Machine-learned estimates follow: all values approximate what the named method would give, and none is a calculation or measurement. Some random noise has been added.

Checked the surrogate r²SCAN+rVV10 relaxed work of separation (cost per unit area of detaching the film, with the impurity on the more favourable face) for the W(110)/Pd2Si(10-11) interface after the addition of a sheet density of 9.4e14 N atoms per cm² (remark: this method has passed no lab check, and failed one on pairs that react) and got about 2.23 J m⁻².
Here the binding energy of the complex for neutral defects (energy cost of separating the pair) for Cd on Si's site next to interstitial Cu in zinc-blende SiGe (F-43m, an ordered alloy) is given by surrogate DFT-HSE06 as 1.7 eV.
Turning to a ruthenium interstitial defect complexed with a substitutional rhenium impurity in diamond cubic Si, the surrogate DFT-HSE06 E$_b$ for neutral defects (positive if bound) amounts to 1.74 eV.
Result for a vacancy of Si next to Bi on Si's site in beta-Si3N4 (P63/m), surrogate DFT-HSE06 level, association energy (neutral pair from neutral constituents, positive = bound): about 6.6 eV.
The surrogate DFT-r2SCAN interface segregation energy (lowest-energy interface site minus semiconductor bulk site) for the TiPt8/SiGe(110) heterointerface hosting the H_i defect (remark: an idealized interface) is -0.69 eV.
If surrogate DFT-HSE06 is used for Ag replacing La next to S replacing O in rhombohedral LaAlO3 (R-3c), the resulting binding energy (positive if they attract) (between neutral defects) is 1.3 eV.
At the surrogate DFT-r2SCAN level, the interfacial dopant segregation energy for As at a site normally held by Si at the interface that Si(111) forms with TiN (remark: an idealized interface) is -1.1 eV.
The binding energy (positive if they attract) (between neutral defects) for C on Ge's site next to interstitial Ta in diamond-cubic Ge (Fd-3m), according to surrogate DFT-HSE06, is 1.17 eV.
If surrogate r²SCAN+rVV10 is used for HfSiO4(100) coated with Cu(111), with 5.1e14 atoms/cm² of C at the boundary (remark: this method failed a lab check: a work of adhesion's change between two substrates), the resulting impurity-modified work of separation is 0.62 J m⁻².
